Machine-learning estimates, not calculations

{"compound": "ordered zinc-blende SiGe", "system": "migration of the carbon interstitial, doubly negative", "method": "ML-estimated DFT-r2SCAN", "migration barrier [eV]": 0.95}
{"compound": "diamond-cubic Si", "system": "migration of the tungsten interstitial, singly positive", "method": "estimated DFT-r2SCAN", "migration barrier [eV]": 1.74}
{"compound": "rhombohedral LaAlO3", "system": "migration of the chromium interstitial, triply positive", "method": "ML-DFT-r2SCAN", "migration barrier [eV]": 1.96}
{"compound": "GaAs", "space_group": "F-43m", "system": "O migration by the interstitial mechanism, zinc-blende, charge -2", "method": "estimated DFT-r2SCAN", "migration barrier [eV]": 1.83}
{"compound": "GaP", "space_group": "F-43m", "system": "vanadium migration by the interstitial mechanism, zinc-blende, charge +1", "method": "ML-DFT-r2SCAN", "migration barrier [eV]": 0.99}
{"compound": "θ-Al2O3", "system": "migration of the germanium interstitial, doubly positive", "method": "ML-estimated DFT-HSE06", "migration barrier [eV]": 0.87}
{"compound": "bixbyite In2O3", "system": "migration of the nickel interstitial, net charge 0", "method": "estimated DFT-r2SCAN", "migration barrier [eV]": 1.03}
{"compound": "rutile SnO2", "system": "vacancy-mediated yttrium diffusion on the tin sublattice, net charge -5", "method": "ML-predicted DFT-r2SCAN", "migration barrier [eV]": 2.76}
{"compound": "zinc-blende ZnTe", "system": "migration of the tungsten interstitial, net charge 0", "method": "ML-estimated DFT-r2SCAN", "migration barrier [eV]": 1.11}
{"compound": "ZnS", "space_group": "F-43m", "system": "Ge migration by the interstitial mechanism, zinc-blende, charge 0", "method": "estimated DFT-r2SCAN", "migration barrier [eV]": 0.73}
{"compound": "rhombohedral LiTaO3", "system": "migration of the cobalt interstitial, net charge 0", "method": "estimated DFT-HSE06", "migration barrier [eV]": 0.87}
{"compound": "zircon-type HfSiO4", "system": "vacancy-mediated bromine diffusion on the oxygen sublattice, triply positive", "method": "estimated DFT-HSE06", "migration barrier [eV]": 3.21}